Q: What does ML-r2SCAN with HSE06 band edges give for S at the Cl position in KZn₂(BO₃)Cl₂ in R32, rhombohedral (Δμ at the growth limit of lowest defect ΔHf) (remark: further charges may be stable)?
A: The formation energy with Fermi level in mid gap is 2.03 eV.

Task: estimate the ML-r2SCAN+rVV10 result for Tl3USn2Se6 in C2/m.
Answer: hole mass 0.69 m_e

Task: estimate the ML-DFT-r2SCAN result for largely disordered Pt3Hf on amorphous Al2O3 (remark: a learned potential made the glass).
Answer: unrelaxed work of separation 2.82 J/m²

Task: estimate the ML-RPBE result for LaIn₄S₈ (0 0 1) in Cmce, orthorhombic.
Answer: adsorption energy of H by RPBE -0.61 eV

Q: What does ML-r2SCAN with hybrid band edges give for amorphous Fe0.6Al0.4O1.5 on 4H-SiC (remark: a learned potential made the glass; this method failed a lab check)?
A: The electron barrier is 0.20 eV.

Task: estimate the ML-DFT-r2SCAN result for the (01-11) surface of ZnIr2P2 in P3221 (from the bulk band edges).
Answer: ionization potential 4.84 eV

Task: estimate the ML-DFT-PBEsol result for Ca₃Ti₆N₈ (0001) in P-3m1, trigonal.
Answer: surface energy 0.92 J/m2

Task: estimate the ML-r2SCAN+rVV10 result for RbBeP in P6₃/mmc, hexagonal.
Answer: shear modulus 36.2 GPa

Q: What does ML-r2SCAN+rVV10 give for amorphous Si85Ba9Zr6 oxynitride with 46% N (remark: a learned potential made the glass)?
A: The formation energy is -2.10 eV/atom.

Task: estimate the ML model of a dielectric-dependent hybrid with spin–orbit coupling result for Na0.5Ag0.5TaO3/SrTiO3 on LSAT(001) (remark: this method failed a lab check).
Answer: electron barrier from the first layer into the second -0.19 eV

Q: What does ML-DFT-r2SCAN give for Ru2TiSi in Fm-3m?
A: The shear modulus is 150 GPa.

Task: estimate the ML-r2SCAN+U+rVV10 and HSE06 result for K₃MnBr₅ in I4/mcm, tetragonal.
Answer: static dielectric constant 6.42

Q: What does ML-r2SCAN with HSE06 band edges give for antisite Hf on the N sublattice in Mg₂HfSnN₄ in P2/m, monoclinic (remark: further charges may be stable)?
A: The transition level above valence band (+1/0) is 2.23 eV.

Q: What does ML-DFT-r2SCAN give for Pa₂ZnSi₂ (2 1 1) in P4/mbm, tetragonal?
A: The surface energy is 1.47 J/m2.

Task: estimate the ML-DFT-HSE06 result for FrCs₇Cu₃Au₇O₁₆ in Cmcm, orthorhombic.
Answer: predicted band gap 2.94 eV

Task: estimate the ML model of a learned potential result for melt-quenched amorphous As₁₇Ge₃₁S₅₂.
Answer: density 3.24 g/cm³

Task: estimate the ML-r2SCAN+rVV10 and HSE06 result for C₄H₈Cl₂TeO₂ in C2/c, monoclinic.
Answer: electronic permittivity 3.09

Task: estimate the ML-DFT-r2SCAN result for SbOCl in P21/c.
Answer: mean lattice thermal conductivity with one isotope of each element at 300 K by the Boltzmann equation in r2SCAN 1.59 W/(m K)

Q: What does ML-r2SCAN+rVV10 give for NH₄Pb(HPO₄)F in Pnma, orthorhombic?
A: The electron effective mass is 0.97 m_e.

Q: What does ML-r2SCAN+rVV10 give for CaMgZnN₂ in Ibam, orthorhombic (at a temperature of 300 K)?
A: The isotopically pure lattice thermal conductivity is 7.3 W/(m K).

Task: estimate the ML-DFT-r2SCAN result for a dilute Ge solute in Zn in Fm-3m.
Answer: heat of solution from its element 0.67 eV

Task: estimate the ML-DFT-r2SCAN result for NbMoB₂ (1 1 0) in I4₁md, tetragonal.
Answer: work function 4.28 eV

Q: What does ML-DFT-r2SCAN give for HfNbP2 in Imm2?
A: The predicted band gap is 0.00 eV.

Q: What does ML-r2SCAN+U and HSE06 give for RaWF₅ in C2/c, monoclinic?
A: The electronic permittivity is 2.26.